- Ac₃GeS₂ in Immm: ML-r²SCAN shear modulus G 38.5 GPa